ML-r2SCAN meta-GGA predicts that a Nb3Ga/Si (110) Schottky junction, with Ti segregated at the interface has a specific interface energy γi of -0.05 J/m².
ML-r2SCAN meta-GGA predicts that WNi4 on BP(110) has a specific interface energy γi of 1.42 J/m².
ML-r2SCAN meta-GGA gives a VPt2/ZnS (001) Schottky junction a specific interface energy γi of 1.45 J/m².
ML-r2SCAN meta-GGA gives a ZrW2/GaN (000-1) Schottky junction a specific interface energy γi of -0.77 J/m².
ML-r2SCAN meta-GGA predicts that YAu on In2AsP(110) has a specific interface energy γi of -0.68 J/m².
ML-r2SCAN meta-GGA predicts that a HfRh/Si (110) Schottky junction, with O segregated at the interface has a specific interface energy γi of -1.07 J/m².
ML-r2SCAN meta-GGA gives a HfMo2/Ge (110) Schottky junction a specific interface energy γi of 0.41 J/m².
ML-r2SCAN meta-GGA gives a ZrW2/α-Ga2O3 (0001) Schottky junction a specific interface energy γi of -3.28 J/m².
ML-r2SCAN meta-GGA predicts that a Lu5Si3/InGaAs2 (001) Schottky junction has a specific interface energy γi of -0.70 J/m².
ML-r2SCAN meta-GGA predicts that a Ni2Si/SiGe (110) Schottky junction has a specific interface energy γi of 1.19 J/m².
ML-r2SCAN meta-GGA gives a TaIr3/β-Ga2O3 (100) Schottky junction a specific interface energy γi of 2.16 J/m².
ML-r2SCAN meta-GGA gives a PdCu/Ga2AsSb (110) Schottky junction a specific interface energy γi of -0.23 J/m².